Approximate values: calculated results with some random noise added.

The predicted minimum segregation energy for the Al host with W solute at T = 500 K, using approximate r²SCAN, is about -0.86 eV.
In this work, the energy for Ga-site substitution in the second Al₀.₂₅Ga₀.₇₅As atomic layer with respect to the main interfacial site for In replacing Al or Ga at the interface of Al₀.₂₅Ga₀.₇₅As grown on GaAs(001) (1.56×10¹⁴ per cm²) at the approximate HSE06 level is 0.03 eV.
Within approximate HSE06 + SOC, the CBM of the second layer relative to the first layer for the AlGaP (Al content 50%)/InAlP (In content 18.75%) heterojunction, (001) orientation, at the in-plane lattice constant of GaP comes to -0.3 eV.
For the vacancy formation energy of Mn migration by the vacancy mechanism in Ti (P63/mmc, hcp, on Ti's site, paired with a vacancy of Ti), approximate r²SCAN yields about 2.5 eV.
The approximate r²SCAN+rVV10 with HSE06 band edges result for the VBM of the film relative to the substrate of C54 RuAl₂(001)/cubic PbS(110) is 0.88 eV.
The work of separation per unit area for β-Ta₂N(11-2-1) on top of cubic LiZn(110), according to approximate r²SCAN+rVV10, is about 2.8 J/m^2.
The approximate r²SCAN migration barrier in the (0 0 1) plane for diffusion of interstitial Zn in tungsten disulphide (#194, bulk 2H, q = 0) is about 1.4 eV.
